Surrogate-model predictions

ML-estimated r²SCAN+rVV10 run on TaBO4(110)/OsAs2(010) interface finished: W_sep = 0.51 J/m2
ML-estimated r²SCAN+rVV10 run on Cr2AlC(0001)/ZnSnF6(01-12) interface (remark: this method failed a lab check: work of separation) finished: W_sep = 1.02 J/m2
ML-estimated r²SCAN+rVV10 run on Si(100)/BaZnF4(110) interface finished: W_sep = 1.25 J/m2
ML-estimated r²SCAN+rVV10 run on HfGe2(010)/HfS2(0001) interface (remark: this method failed a lab check: work of separation) finished: W_sep = 0.98 J/m2
ML-estimated r²SCAN+rVV10 run on I4/mmm Y2BiO2(001) on Pbam Ru5Si3(010) finished: W_sep = 2.91 J/m2
ML-estimated r²SCAN+rVV10 run on Zr3Te(100)/Cu3VSe4(100) interface (remark: this method failed a lab check: work of separation) finished: W_sep = 1.87 J/m2
ML-estimated r²SCAN+rVV10 run on V6Si5(010)/WC(10-11) interface finished: W_sep = 4.64 J/m2
ML-estimated r²SCAN+rVV10 run on TlInS2(10-12)/TlBr(110) interface finished: W_sep = 0.43 J/m2
ML-estimated r²SCAN+rVV10 run on FeRh(100)/LiC(112) interface (remark: this method failed a lab check: work of separation) finished: W_sep = 1.97 J/m2
ML-estimated r²SCAN+rVV10 run on NiGe(011)/WSe2(0001) interface (remark: this method failed a lab check: work of separation) finished: W_sep = 0.43 J/m2
ML-estimated r²SCAN+rVV10 run on Cmcm CaAg(001) on P4/nmm BiOBr(001) (remark: this method failed a lab check: work of separation) finished: W_sep = 0.7 J/m2
ML-estimated r²SCAN+rVV10 run on AuSn(0001)/tetragonal PbTiO3(100) interface (remark: this method failed a lab check: work of separation) finished: W_sep = 0.69 J/m2
ML-estimated r²SCAN+rVV10 run on ScAl3(110)/orthorhombic CaSnO3(001) interface (remark: this method failed a lab check: work of separation) finished: W_sep = 3.26 J/m2
ML-estimated r²SCAN+rVV10 run on ScAl3(111)/LuRh2(111) interface finished: W_sep = 4.33 J/m2
ML-estimated r²SCAN+rVV10 run on Fm-3m CeO2(111) on Fm-3m Na2O(111) finished: W_sep = 1 J/m2
ML-estimated r²SCAN+rVV10 run on Ti3InN(100)/monoclinic Ga2O3(100) interface (remark: this method failed a lab check: work of separation) finished: W_sep = 2.6 J/m2
ML-estimated r²SCAN+rVV10 run on BaCO3(100)/MgB4(001) interface finished: W_sep = 0.97 J/m2
ML-estimated r²SCAN+rVV10 run on Ta(110)/ZnSnSb2(110) interface (remark: this method failed a lab check: work of separation) finished: W_sep = 2.45 J/m2
ML-estimated r²SCAN+rVV10 run on Sc2C(01-11)/K(111) interface finished: W_sep = 0.55 J/m2
ML-estimated r²SCAN+rVV10 run on Pnnm RuP2(001) on P3121 GeO2(10-10) finished: W_sep = 2.84 J/m2
ML-estimated r²SCAN+rVV10 run on Pm-3m HfRu(110) on P21/c Co2Al9(001) finished: W_sep = 3.99 J/m2
ML-estimated r²SCAN+rVV10 run on PdSi(011)/LaRu2(100) interface finished: W_sep = 3.33 J/m2
ML-estimated r²SCAN+rVV10 run on Ca(001)/SiC(11−20) (4H type) (remark: this method failed its lab check) finished: W_sep = 2.32 J/m2
ML-estimated r²SCAN+rVV10 run on Fm-3m Co(110) on Fd-3m NdMg2(111) finished: W_sep = 3.22 J/m2
ML-estimated r²SCAN+rVV10 run on YbIn(100)/Cu2HgSiS4(010) interface (remark: this method failed a lab check: work of separation) finished: W_sep = 1.71 J/m2
ML-estimated r²SCAN+rVV10 run on TiSe2(0001)/TaSb2(001) interface finished: W_sep = 1.62 J/m2
ML-estimated r²SCAN+rVV10 run on Pm-3m TmIn3(110) on Pm-3m Sc3InN(110) finished: W_sep = 2.5 J/m2
ML-estimated r²SCAN+rVV10 run on Ba(110)/N-terminated ε-Fe2N-type Ta2N(11−21) (remark: this method has passed no lab check, and failed one on pairs that react) finished: W_sep = 1.65 J/m2
ML-estimated r²SCAN+rVV10 run on LaSn3(100)/TiSi(001) interface finished: W_sep = 1.88 J/m2
ML-estimated r²SCAN+rVV10 run on Ru7B3(10-10)/Y2C(0001) interface finished: W_sep = 3.58 J/m2
ML-estimated r²SCAN+rVV10 run on TiB(101)/BaSnO3(100) interface (remark: this method failed a lab check: work of separation) finished: W_sep = 3.63 J/m2
ML-estimated r²SCAN+rVV10 run on SrTl(111)/YbPd(111) interface finished: W_sep = 1.92 J/m2